ML estimates for known or invented materials (not first-principles results).

Mg3Ti6Al5 [Fmmm] by ML-r2SCAN -> highest plasma frequency 2.25 eV